Surrogate-model predictions

- h-boron nitride [P63/mmc], pair made of tantalum substituting for boron and carbon substituting for boron: ML-estimated DFT-HSE06 pair binding energy (neutral pair from neutral constituents, positive if bound) 0.92 eV
- rutile titanium dioxide [P42/mnm], pair made of tungsten substituting for titanium and silicon substituting for titanium: estimated DFT-HSE06 pair binding energy (Fermi level in the middle of the gap, positive if bound) 0.19 eV